Within ML-r²SCAN, O8 Rh1 Sr1 V2 (P-3) is found to have an electron effective mass of 13.7 m_e.
Within ML-r²SCAN, La1 O6 Os1 Sr2 (C2/m) is found to have an electron effective mass of 0.93 m_e.
LiNaAlDyS4 (P-1) was studied in ML-r2SCAN, without spin-orbit coupling, over all directions, where its electron effective mass equals 0.72 m_e.
Within ML-r2SCAN+rVV10, C16H12Br2N4O (Fdd2) is found to have an electron effective mass of 7.3 m_e.
C2 N2 S2 Zn1 (C2/m) was studied in ML-r2SCAN+rVV10, where its electron effective mass equals 1.40 m_e.
Within ML-r²SCAN, Ag1 Fe2 H13 Mg4 (P6_3/mmc) is found to have an electron effective mass of 0.98 m_e.
Within ML-r²SCAN, Ag4 Bi2 Gd2 S9 Sn1 (P-1) is found to have an electron effective mass of 0.43 m_e.
Ca1 Hg2 O2 (Pnma) was studied in ML-r²SCAN, where its electron effective mass equals 0.61 m_e.
Cl14 Co7 O12 Si6 (P3) was studied in ML-r2SCAN+U, where its electron effective mass equals 45 m_e.
Ba3 Mn2 O9 Pa1 (C2/m) was studied in ML-r2SCAN+U, where its electron effective mass equals 1.32 m_e.
O4 Te1 Y1 (Cc) was studied in ML-r²SCAN, where its electron effective mass equals 1.61 m_e.
Within ML-r2SCAN+rVV10, C9H10FAuO4S (P-1) is found to have an electron effective mass of 3.6 m_e.